ML-HSE06 gives glassy Al2O3–SiO2–SrO–TiO2 (25.8 mol% Al2O3, 34 mol% SiO2, 23.9 mol% SrO, 16.4 mol% TiO2) (remark: a learned potential made the glass) a predicted band gap (tail states included) of 4.82 eV.